1. CsEuGeS4 in P21: ML-r2SCAN+rVV10 volume-normalised absorption cross-section of a small spherical particle in water over 400–700 nm 3.64 μm²/μm³
2. Tc₂NbTa in Fm3̄m: ML-r2SCAN meta-GGA volume-normalised absorption cross-section of a small spherical particle in water over 400–700 nm 6.71 μm²/μm³